ML estimates

[ML-r2SCAN] MnO₈Zr₃ (I4/mcm): B/G ratio = 2.54
[ML-r2SCAN] Zr3PtCu2 (Pnma): estimated band gap including spin-orbit coupling = 0.00 eV
[ML-r2SCAN] Sr₃Y₄Zn₂ (C2/m): C12 = 18 GPa
[ML-r2SCAN+rVV10] Se4H12CoN2O6Te2 (P21/c): energy offset of the next same-spin conduction band = 0.01 eV